ML estimates for materials that may not exist:

With ML-LDA, we obtain for a (1 0 0)-oriented orthorhombic scandium gallium phosphide ScGaP surface (Pnma) a surface energy σ of 1.05 J/m2.

With ML-r²SCAN, we obtain for the (21-3) surface of Mg7Cd16SnS24 (Pm) a surface energy σ of 0.45 J/m2.

Calculations on the (0001) surface of MgGeF6 (P312) with ML-r2SCAN+rVV10 yield a surface energy σ of 0.83 J/m2.

With ML-r2SCAN+rVV10, we obtain for the (01-12) surface of TbLiTe2 (P3m1) a surface energy σ of 0.45 J/m2.

With ML-GGA-PBEsol, we obtain for a (1 -1 0)-oriented triclinic platinum germanide Pt<sub>4</sub>Ge surface (P-1) a surface energy σ of 1.52 J/m2.

With ML-r2SCAN+rVV10, we obtain for a (0 0 1)-oriented triclinic calcium vanadium oxide Ca<sub>5</sub>V<sub>3</sub>O<sub>13</sub> surface (P1) a surface energy σ of 0.83 J/m2.

Calculations on a (10-14)-oriented rhombohedral cobalt boride CoB<sub>4</sub> surface (R-3m) with ML-r2SCAN+rVV10 yield a surface energy σ of 2.20 J/m2.

Calculations on a (2 1 0)-oriented monoclinic SnHgGeTe<sub>3</sub>S<sub>2</sub> surface (Pc) with ML-r2SCAN+rVV10 yield a surface energy σ of 0.36 J/m2.

Calculations on a (0 0 1)-oriented tetragonal barium tin chloride Ba<sub>3</sub>SnCl<sub>8</sub> surface (I4/mmm) with ML-r2SCAN+rVV10 yield a surface energy σ of 0.28 J/m2.

With ML-r²SCAN, we obtain for the (110) surface of ZnCu2HgSeO3 (Cm) a surface energy σ of 0.51 J/m2.

With ML-r²SCAN, we obtain for a (0 0 1)-oriented orthorhombic intermetallic Ru<sub>2</sub>VGa surface (Pmma) a surface energy σ of 1.81 J/m2.

With ML-r²SCAN, we obtain for a (1 1 0)-oriented orthorhombic PbGe<sub>2</sub>O<sub>6</sub> surface (P2<sub>1</sub>2<sub>1</sub>2) a surface energy σ of 1.12 J/m2.